Estimates for ideal, clean interfaces

* film of Sc (0001) on Sn-terminated Zr2SnC (0001) (211 MAX type): estimated r²SCAN+rVV10 (remark: this method has passed no lab check, and failed one on pairs that react) work of separation 3.35 J/m²
* B2 SmRh (100)/γ-Ni (111) interface: estimated r²SCAN+rVV10 work of separation 3.9 J/m²